* Mn2VZnP4O15 (space group P-1): ML-r2SCAN+U shifted to the HSE06 gap ideal solar cell efficiency for a 0.5 μm thick absorber with direct absorption only 15.0 %